Machine-learning estimates, not calculations

Within estimated r2SCAN+rVV10, P63/mmc Co(10-10) on I4/mcm Ta2Si(211) is found to have a work of separation of 4.77 J/m².
Pm-3m YPd3(110) on R3m BaTiO3(11-20) was studied in estimated r2SCAN+rVV10 (remark: this method failed a lab check: work of separation), where its work of separation equals 2.02 J/m².
Within estimated r2SCAN+rVV10, fcc Cu(100) deposited on tetragonal YB₄(001) is found to have a work of separation of 3.12 J/m².
rhombohedral KTbS₂(101̄4) deposited on cubic Li₂Se(110) was studied in estimated r2SCAN+rVV10, where its work of separation equals 0.55 J/m².